crystal	theory	remark	φBn [eV]
CuZn(110)/1L-ZrNCl	ML-r2SCAN+rVV10 with HSE06 band edges	this method failed a lab check	0.26